CaBeTe2 (space group P63/mmc, hexagonal) was studied in ML-r2SCAN+rVV10, where its bulk modulus equals 40.6 GPa.